Estimates for ideal, clean interfaces

Pm-3m BaNbO3(110) on Fd-3m ScNi2(111) by ML-predicted r2SCAN+rVV10 → interface separation energy 2.13 J/m^2
Pna21 ZnCl2(100) on I41/amd CaCrO4(100) by ML-predicted r2SCAN+rVV10 → interface separation energy 0.76 J/m^2
PrCuS2 (001) covered by ZrSe2 (0001) by ML-predicted r2SCAN+rVV10 → interface separation energy 0.35 J/m^2
V3B2 (201) covered by SrMg (110) by ML-predicted r2SCAN+rVV10 → interface separation energy 2.38 J/m^2
GaP (100) covered by BaMoO3 (100) by ML-predicted r2SCAN+rVV10 (remark: this method failed a lab check: work of separation) → interface separation energy 1.72 J/m^2
P4/mmm CoPt(101) on Pm-3m Pd3Sn(110) by ML-predicted r2SCAN+rVV10 → interface separation energy 2.87 J/m^2
Pm-3n W(110) on Fm-3m Rb2Te(110) by ML-predicted r2SCAN+rVV10 (remark: this method failed a lab check: work of separation) → interface separation energy 1.08 J/m^2
Pd2Si (11−21)–Ir (001) interface by ML-predicted r2SCAN+rVV10 (remark: this method has passed no lab check, and failed one on pairs that react) → work of interfacial separation per unit area 4.33 J/m^2
Fd-3m ScNi2(100) on F-43m InSb(110) by ML-predicted r2SCAN+rVV10 (remark: this method failed a lab check: work of separation) → interface separation energy 2.05 J/m^2
TiAlN2 (110) [rock salt (100)] covered by LaZn (100) by ML-predicted r2SCAN+rVV10 → interface separation energy 1.57 J/m^2
trigonal SiO2 (01-11) covered by RuGe (110) by ML-predicted r2SCAN+rVV10 → interface separation energy 1.23 J/m^2
Y-terminated YB2 (11−21)–CuPd (110) interface by ML-predicted r2SCAN+rVV10 (remark: this method has passed no lab check, and failed one on pairs that react) → work of interfacial separation per unit area 2.91 J/m^2
LiF (100) covered by Sr2Ta2O7 (010) by ML-predicted r2SCAN+rVV10 → interface separation energy 0.37 J/m^2
Sc4C3 (110) covered by NaBr (110) by ML-predicted r2SCAN+rVV10 → interface separation energy 1.13 J/m^2
Rh2S3 (010) covered by Na (100) by ML-predicted r2SCAN+rVV10 (remark: this method failed a lab check: work of separation) → interface separation energy 1.62 J/m^2
Si-terminated Ti3SiC2 (0001)–Cr (110) interface by ML-predicted r2SCAN+rVV10 (remark: this method has passed no lab check, and failed one on pairs that react) → work of interfacial separation per unit area 4.47 J/m^2
Pm-3m LaPb3(111) on P63/mmc Ti(0001) by ML-predicted r2SCAN+rVV10 → interface separation energy 2.56 J/m^2
NiSb (10-10) covered by Ir2Si (100) by ML-predicted r2SCAN+rVV10 → interface separation energy 2.96 J/m^2
BiOCl (001)–Sr (001) interface by ML-predicted r2SCAN+rVV10 (remark: this method failed a lab check: a work of adhesion's change between two substrates) → work of interfacial separation per unit area 0.82 J/m^2
Im-3m W(100) on I4/m Ti4O5(100) by ML-predicted r2SCAN+rVV10 → interface separation energy 3.83 J/m^2
tetragonal GeO2 (100) covered by Cs2PtC2 (10-10) by ML-predicted r2SCAN+rVV10 → interface separation energy 0.53 J/m^2
V2AlC (0001) covered by LaMg (111) by ML-predicted r2SCAN+rVV10 → interface separation energy 2.81 J/m^2
TiS2 (0001) covered by TaB2 (10-11) by ML-predicted r2SCAN+rVV10 (remark: this method failed a lab check: work of separation) → interface separation energy 0.9 J/m^2
ScPO4 (100)–Cd (0001) interface by ML-predicted r2SCAN+rVV10 (remark: this method failed a lab check: a work of adhesion's change between two substrates) → work of interfacial separation per unit area 0.42 J/m^2
I4/mmm Mn2Au(001) on R-3c Ni3C(10-14) by ML-predicted r2SCAN+rVV10 → interface separation energy 3.96 J/m^2
BaMoO3 (100) covered by ScPt3 (100) by ML-predicted r2SCAN+rVV10 → interface separation energy 2.89 J/m^2
CoSn2 (101) covered by ZrSi2 (021) by ML-predicted r2SCAN+rVV10 → interface separation energy 1.73 J/m^2
ZnO (11-20) covered by TiAl (110) by ML-predicted r2SCAN+rVV10 (remark: this method failed a lab check: work of separation) → interface separation energy 2.24 J/m^2
MgB9N (0001) covered by Si2N2O (100) by ML-predicted r2SCAN+rVV10 → interface separation energy 3.47 J/m^2
SrPd2 (111) covered by Tm (0001) by ML-predicted r2SCAN+rVV10 → interface separation energy 2.54 J/m^2
TiAl(101) on C(110) (diamond structure) by ML-predicted r2SCAN+rVV10 (remark: this method failed its lab check) → work of interfacial separation per unit area 4.77 J/m^2
Fm-3m LaS(100) on Pm-3m HfRu(111) by ML-predicted r2SCAN+rVV10 → interface separation energy 2.59 J/m^2